Learned estimates of DFT results (not first-principles results).

Ru(101̄1)/ML PtS₂ junction
functional: ML-r²SCAN+rVV10 with HSE06 band edges
remark: this method failed a lab check
φ_Bn: 1.42 eV

MgHgSi₂As₄ (I4̄), lithium at an interstitial site (Liᵢ)
functional: an ML model of the study of a defect (r²SCAN, against HSE06's band edges)
remark: further charges may be stable
defect formation energy E_f (E_F at midgap, most favorable chemical potentials): 0.70 eV

Ca₅Ag₃/Ge(111)
functional: ML-r²SCAN with HSE06 band edges
remark: this method failed a lab check
φ_Bn: 0.47 eV

InAs/Zn₀.₅Mg₀.₅Se₀.₆₈₇₅Te₀.₃₁₂₅ heterostructure (substrate: AlSb(001))
functional: ML-HSE06 with spin–orbit coupling
remark: this method failed a lab check
conduction band offset ΔE_c (positive if lower in InAs): 1.17 eV

copper manganese scandium selenide (CuMnScSe₃) (P2₁/m), 300 K
functional: ML-r2SCAN
lattice thermal conductivity κ_l in the absence of isotopic disorder: 1.48 W/m-K

Y₆Hf₆Zr₂₁AlP₃₂ (P6̄2m)
functional: ML-r2SCAN
room-temperature resistivity: 54 uOhm cm

Ni(111) coating on Ta₃N₅(011)
functional: ML-r²SCAN+rVV10 with HSE06 band edges
φ_Bn: 0.27 eV

Ge₃Te₂O (Cm)
functional: ML-G0W0 with spin-orbit coupling
predicted E_g: 0.67 eV

rubidium scandium fluoride (RbScF₄) (Ima2)
functional: ML-r2SCAN
hole effective mass: 13.3 m_e

barium yttrium sulfide (BaY₂S₄) (Pnma), (110) slab
functional: ML-r2SCAN
E_vac − E_VBM: 5.39 eV

Cd-Bi compound Cd₆Bi (P4/mmm), (112) slab
functional: ML-r2SCAN
E_vac − E_F: 3.98 eV

Sb(0001) coating on AlPO₄(101̄2)
functional: ML-r²SCAN+rVV10 with HSE06 band edges
φ_Bn: 2.64 eV

La-Pd-Bi compound LaPdBi (F4̄3m), temperature: 300
functional: ML-r2SCAN
r2SCAN-BTE orientationally averaged lattice thermal conductivity at 300 K in the isotopically pure limit: 3.05 W/m-K

amorphous N45H25B18Si12 at 2.051 g/cm³
functional: ML-r2SCAN
remark: a learned potential made the glass
dielectric constant κ (static): 5.23

ordered Cd₀.₂₅Zn₀.₇₅S (Pmn2₁), (110) slab, from the bulk band edges
functional: ML-HSE06
E_vac − E_VBM: 6.69 eV

In₀.₁₂₅Ga₀.₈₇₅As/MgS₀.₇₅Se₀.₁₂₅Te₀.₁₂₅ heterostructure (substrate: InP(001))
functional: ML-HSE06 with spin–orbit coupling
remark: this method failed a lab check
valence band offset ΔE_v (positive if lower in MgS₀.₇₅Se₀.₁₂₅Te₀.₁₂₅): 1.59 eV

GaAs₀.₆₈₇₅P₀.₁₈₇₅Sb₀.₁₂₅/Ge heterostructure (substrate: Si₀.₅Ge₀.₅(001))
functional: ML-HSE06 with spin–orbit coupling
remark: this method failed a lab check
conduction band offset ΔE_c (positive if lower in GaAs₀.₆₈₇₅P₀.₁₈₇₅Sb₀.₁₂₅): -0.02 eV

BYF (I4̄2m)
functional: ML-PBEsol+U
remark: without LO-TO splitting
highest Γ-point phonon frequency: 444 cm-1

lanthanum tin phosphide (LaSnP) (Cmcm)
functional: ML-r2SCAN
room-temperature resistivity: 27.2 uOhm cm

zinc germanium arsenide (I4̄2d), germanium-site yttrium (YGe)
functional: ML-r²SCAN with HSE06 band edges
remark: further charges may be stable
(0/1−) thermodynamic transition level above the valence band edge: 0.04 eV

lithium niobate (R3̄), native oxygen interstitial (Oᵢ)
functional: ML-HSE06
remark: further charges may be stable
(1+/0) thermodynamic transition level above the valence band edge: 1.55 eV

GeSiSe glass (atomic ratio Ge:Si:Se = 23:48:29)
functional: ML-r²SCAN with HSE06's shift
remark: a learned potential made the glass; this method failed a lab check
predicted optical band gap E_g from the Tauc plot: 1.16 eV

Ta(110) coating on Mg₂SiO₄(100)
functional: ML-r²SCAN+rVV10
remark: this method failed a lab check
W_sep: 1.24 J m⁻²

barium tantalum nitride (Ba₂TaN₃) (C2/c), (711̄) slab
functional: ML-r²SCAN+rVV10
E_vac − E_VBM: 2.61 eV